Read every value below as a machine-learned estimate of what the stated method would give, not as a calculation or measurement. Some random noise has been added.

[ML-estimated HSE06] The pairing energy (isolated neutral defects minus neutral pair, positive if bound) for F at an interstitial site paired with an interstitial Nb atom at nearest-neighbour distance in SiGe, ordered as zinc blende (the real alloy is random) is about 1.22 eV.
Based on ML-estimated r2SCAN, the dopant segregation energy for one Si atom in place of a host Ge atom where Ir2Si meets Ge(110) (remark: an idealized interface) is estimated at -0.4 eV.
For an interstitial Pd atom and the Re_Si substitutional defect on neighbouring sites in SiGe (F-43m) (remark: all defects neutral), the ML-estimated HSE06 binding energy is 1.7 eV.
System: the Pd2Si/Ge(111) heterointerface hosting the vanadium interstitial (remark: an idealized interface); functional: ML-estimated r2SCAN; segregation energy (final minus initial energy as the dopant leaves the semiconductor interior for the best interface site): about -2.9 eV.
In the case of a single Na interstitial added to a vacancy whose nearest neighbours include one N in Ge (Fd-3m) (remark: all defects neutral), the interstitial trapping energy from ML-estimated HSE06 is about 2.27 eV.
In the ML-estimated HSE06 description of one In atom in place of a host Ge atom and the Au-on-Ge substitution on neighbouring sites in SiGe, the neutral-pair binding energy is about 0.2 eV.
With ML-estimated HSE06, the defect-pair binding energy for Cu occupying one Ga site and B at a site normally held by Ga side by side in wurtzite GaN (remark: all defects neutral) is about 0.1 eV.
The predicted binding energy (energy released when two neutral defects form a neutral pair) for Ca occupying one Si site and Pd at a site normally held by Ge in adjacent positions in the SiGe, ordered as zinc blende (the real alloy is random) lattice, using ML-estimated HSE06, is 2.0 eV.
According to ML-estimated HSE06, the complex binding energy (sum of the two neutral formation energies minus that of the neutral pair) for a vacancy left by a missing Si atom in the first coordination shell of a single Ag atom replacing Si in SiGe equals 1.91 eV.
ML-estimated r2SCAN+rVV10 puts the relaxed separation energy per unit area for W(110) in contact with rock salt-type HfN(110) across an interface containing 2.3 atoms/nm² of C (remark: this method has passed no lab check, and failed one on pairs that react) at about 4.2 J/m².
The ML-estimated HSE06 value of the defect-pair binding energy for the S_i defect paired with Al on the Si sublattice at nearest-neighbour distance in SiGe, ordered as zinc blende (the real alloy is random) (remark: all defects neutral) is 0.8 eV.
At the ML-estimated r2SCAN+rVV10 level, the work of separation (relaxed separated slabs minus the joined interface, per unit area, with the impurity on its preferred side) for the RuAl(110)/rhombohedral oxyfluoride-type YOF(0001) stack with 9.1e14 atoms/cm² of N between the layers (remark: this method failed a lab check: a work of adhesion's change between two substrates) is 0.38 J/m².
Method: ML-estimated r2SCAN; property: interfacial work of separation (both surfaces relaxed, impurity retained by the one that binds it more strongly); structure: CuAu(101) on rock salt-type TaN(110) with 1/3 ML of F where the two meet (remark: not checked against measurements); value: 0.2 J/m².
